Estimates, from a fitted model

Table. ML-estimated Debye temperature θ_D [kelvins].
CaAg$_{0.06}$Na$_{0.94}$As, 310
ordered Zn$_{0.5}$Cd$_{0.5}$SnAs$_2$, 250
LaNiP$_2$, 380
Ce$_5$Si$_3$, 220
Ti4GeIr2, 360
TbGePd, 280
Ir$_{0.05}$Co$_{0.95}$, 430
NaAs2, 220
SrScO$_3$, 490
CoGeHf, 350
O$_{0.95}$S$_{0.05}$, 210
CaPdGe (Pnma, orthorhombic), 280
ordered Ga$_{0.5}$Al$_{0.5}$Sb, 280
Ti$_3$As, 330
PrB$_2$, 540
Pb$_{2.64}$Ge$_{0.15}$Si$_{0.85}$Te$_2$, 130